Within ML-r2SCAN, SbGe2 in C2/m, monoclinic is found to have a bulk modulus of 42 GPa.
The (1 1 1) surface of Al5Fe2Ge3 in Pmma, orthorhombic was studied in ML-r2SCAN, where its work function equals 4.3 eV.